| compound | functional | density ρ [g/cm3] |
|---|---|---|
| Si<sub>0.44</sub>Sb<sub>0.23</sub>Te<sub>0.13</sub>Se<sub>0.2</sub> glass | an ML model of a learned potential | 4.3 |
| silicon aluminum tantalum yttrium oxynitride glass (Al/(Si+Al+Ta+Y) = 0.24, Ta/(Si+Al+Ta+Y) = 0.1, Y/(Si+Al+Ta+Y) = 0.07, N/(N+O) = 0.37) | an ML model of a learned potential | 3.6 |
| silicon magnesium tungsten oxynitride glass (Mg/(Si+Mg+W) = 0.32, W/(Si+Mg+W) = 0.19, N/(N+O) = 0.23) | an ML model of a learned potential | 3.6 |
| amorphous As43La31Al19Y7 oxide | an ML model of a learned potential | 4.7 |
| As<sub>0.24</sub>Te<sub>0.08</sub>Se<sub>0.39</sub>S<sub>0.29</sub> glass | an ML model of a learned potential | 3.8 |
| Si<sub>0.64</sub>Ta<sub>0.25</sub>Ga<sub>0.11</sub>O<sub>2.07</sub> glass | an ML model of a learned potential | 3.5 |
| Ge<sub>0.21</sub>As<sub>0.04</sub>Se<sub>0.75</sub> glass | an ML model of a learned potential | 3.9 |
| Te<sub>0.59</sub>S<sub>0.41</sub> glass | an ML model of a learned potential | 4.8 |
| silicon magnesium oxynitride glass (Mg/(Si+Mg) = 0.15, N/(N+O) = 0.21) | an ML model of a learned potential | 2.5 |
| strontium silicon magnesium oxynitride glass (Si/(Sr+Si+Mg) = 0.27, Mg/(Sr+Si+Mg) = 0.03, N/(N+O) = 0.23) | an ML model of a learned potential | 4.1 |
| Si<sub>0.75</sub>Sr<sub>0.17</sub>Mg<sub>0.08</sub>O<sub>1.75</sub> glass | an ML model of a learned potential | 2.7 |
| Ge<sub>0.75</sub>Mg<sub>0.21</sub>Ta<sub>0.04</sub>O<sub>1.81</sub> glass | an ML model of a learned potential | 3.6 |
| yttrium silicon tantalum oxynitride glass (Si/(Y+Si+Ta) = 0.37, Ta/(Y+Si+Ta) = 0.08, N/(N+O) = 0.39) | an ML model of a learned potential | 4.8 |
| Ge<sub>0.13</sub>Si<sub>0.23</sub>Te<sub>0.23</sub>Se<sub>0.41</sub> glass | an ML model of a learned potential | 3.8 |
| Ge<sub>0.29</sub>Si<sub>0.07</sub>Se<sub>0.64</sub> glass | an ML model of a learned potential | 3.9 |
| As<sub>0.39</sub>Te<sub>0.13</sub>S<sub>0.48</sub> glass | an ML model of a learned potential | 3.5 |
| Si<sub>0.14</sub>Sb<sub>0.12</sub>Te<sub>0.74</sub> glass | an ML model of a learned potential | 5.3 |
| Ge<sub>0.49</sub>Sb<sub>0.2</sub>Se<sub>0.1</sub>S<sub>0.21</sub> glass | an ML model of a learned potential | 4.6 |
| Ta<sub>0.74</sub>Si<sub>0.26</sub>O<sub>2.37</sub> glass | an ML model of a learned potential | 5.4 |
| Ge<sub>0.21</sub>Sb<sub>0.16</sub>Se<sub>0.63</sub> glass | an ML model of a learned potential | 4.5 |
| silicon yttrium oxynitride glass (Y/(Si+Y) = 0.06, N/(N+O) = 0.34) | an ML model of a learned potential | 2.7 |
| Si<sub>0.3</sub>As<sub>0.13</sub>Se<sub>0.57</sub> glass | an ML model of a learned potential | 3.2 |
| amorphous Ga16As11Se45Te28 | an ML model of a learned potential | 4.9 |
| Si<sub>0.6</sub>Al<sub>0.14</sub>Sc<sub>0.14</sub>Ti<sub>0.12</sub>O<sub>1.86</sub> glass | an ML model of a learned potential | 2.5 |
| amorphous Si60Y33Al7 oxide | an ML model of a learned potential | 3.3 |
| amorphous Ge36Si16Sb8Te19Se21 | an ML model of a learned potential | 4.6 |
| magnesium strontium yttrium oxynitride glass (Sr/(Mg+Sr+Y) = 0.36, Y/(Mg+Sr+Y) = 0.11, N/(N+O) = 0.39) | an ML model of a learned potential | 3.8 |
| glassy SiSrZnOx (Si:Sr:Zn = 49:27:24) | an ML model of a learned potential | 3.3 |
| Mg<sub>0.57</sub>Si<sub>0.38</sub>Ti<sub>0.05</sub>O<sub>1.43</sub> glass | an ML model of a learned potential | 2.8 |
| amorphous As76Al18La6 oxynitride with 18% N | an ML model of a learned potential | 4.0 |
| Al<sub>0.37</sub>La<sub>0.31</sub>Mg<sub>0.21</sub>Si<sub>0.11</sub>O<sub>1.45</sub> glass | an ML model of a learned potential | 4.2 |
| amorphous Ta84Zr16 oxide | an ML model of a learned potential | 6.1 |